# Surrogate-model predictions for real and hypothetical materials

formula; symmetry; system; functional; remark; result
B6MnO18Sr6Y; P-1; -; ML-r²SCAN+U; -; ΔH_f -3.12 eV/atom
Ba2Ge2NiO7; P-42_1m; -; ML-DFT-r2SCAN; without LO-TO splitting; ω_max(Γ) 831 cm-1
MnS3Zn2; Pbcm; -; ML-r²SCAN+rVV10; -; hole effective mass 1.85 mₑ
B-terminated NbB2 (0001) (aluminium diboride structure) covered by AgMg (110); -; -; ML-r²SCAN+rVV10; this method failed a lab check; W_sep 2.68 J/m^2
amorphous HfO2–Al3Be interface; -; -; ML-DFT-r2SCAN; "a learned potential made the glass; this method failed a lab check"; eWF 3.48 eV
BiO6Ti2; C2/c; (310) surface plane; ML-DFT-r2SCAN; -; surface energy 0.70 J/m^2
SSiY2; Cmcm; -; ML-DFT-r2SCAN; without LO-TO splitting; ω_max(Γ) 354 cm-1
Cu2MnS2V; P3; -; ML-DFT-r2SCAN; without LO-TO splitting; ω_max(Γ) 346 cm-1
CaHf2Mg2O15Sr2Ti3; Pmna; -; ML-DFT-r2SCAN; -; hole effective mass 2.89 mₑ
Er2GeSb2S7; R3m; -; ML-DFT-r2SCAN; 4f levels left out; predicted bandgap energy 0.87 eV
amorphous HfO2–crystalline NbPd interface, interfacial oxygen 7 nm⁻²; -; -; ML-DFT-r2SCAN; "a learned potential made the glass; this method failed a lab check"; eWF 4.39 eV
Br6KU; Cc; -; ML-r²SCAN+rVV10; -; conduction-band effective mass 12.0 mₑ
BaO50SeSn8Ti17; P2_1/m; -; ML-DFT-HSE06; -; electronic part of the relative permittivity (ε_el) 4.61
Pd3Rh3Sc2Zr; C2/m; -; ML-DFT-r2SCAN; -; compression modulus 169 GPa
W5Si3 (101) (W5Si3 structure) covered by Pt (001); -; -; ML-r²SCAN+rVV10; this method failed a lab check; W_sep 5.08 J/m^2
Hf5Ga3 on GaN(0001); -; -; ML-DFT-r2SCAN; -; interface energy -0.24 J/m^2
La5AgAl4; P4/mmm; -; ML-DFT-r2SCAN; -; rigidity modulus 25.5 GPa
DyPd2In; Fm-3m; -; ML-DFT-r2SCAN; -; free-carrier plasma frequency 5.92 eV
amorphous Se64Ta25Si11 oxide; -; -; ML-DFT-r2SCAN; a learned potential made the glass; static relative permittivity 11.8
Ni3Al on amorphous ZrO2; -; -; ML-DFT-r2SCAN; "a learned potential made the glass; this method failed a lab check"; eWF 4.17 eV
amorphous Si0.41C0.31N0.15H0.13 (2.388 g/cm3); -; -; ML-DFT-r2SCAN; a learned potential made the glass; static relative permittivity 8.8
CuNb2O8Sn3; C222_1; -; ML-DFT-HSE06; -; predicted bandgap energy 0.44 eV
amorphous Sb45S31Te16Ge8; -; -; ML-r²SCAN+rVV10; a learned potential made the glass; elastic modulus (E) 23.2 GPa
amorphous La0.57Hf0.22Zr0.21O1.42N0.19; -; -; ML-r²SCAN+rVV10; a learned potential made the glass; material density 6.73 g/cm3